Predictions of a model fitted to DFT for possibly hypothetical materials (not first-principles results).

Task: estimate the ML-r2SCAN+rVV10 result for single-layer SnS/Tl(10-10).
Answer: unrelaxed W_sep 0.45 J m-2

Task: estimate the ML-r2SCAN+rVV10 result for single-layer GaS/Zn(0001).
Answer: unrelaxed W_sep 0.32 J m-2